Properties predicted by machine learning for known or invented materials (not calculations):

Compound, Space group, System, Theory, Remark, Result
ordered In0.5Al0.5Sb, #115, Mg on the Al site, "an ML model of the study of a defect (r²SCAN+rVV10, against HSE06's band edges)", further charges may be stable, "defect formation energy (DFE) with EF at the center of the band gap, under defect-favoring growth conditions 0.08 eV"
Pt3Te4 on AlSb(110), -, -, ML-r²SCAN, -, interfacial energy γ 0.08 J/m²
W(110) coating on rutile-structured SnO2(110), -, -, ML-r²SCAN+rVV10 with HSE06 band edges, -, n-type SBH -0.35 eV
LaAgSi2, #62, -, ML-r²SCAN, -, predicted electronic band gap 0.00 eV